ML estimates for real and hypothetical materials (not simulated directly):

GaAs0.0625Sb0.9375/In0.4375Al0.4375Ga0.125As on InP(001)
functional: ML-HSE06 + SOC
remark: this method failed a lab check
hole barrier from the first layer into the second: 1.04 eV

hexagonal MoS2(0001)/triclinic Ca2V2O7(101) interface
functional: ML-r2SCAN+rVV10
remark: this method failed a lab check
work of separation: 0.31 J/m²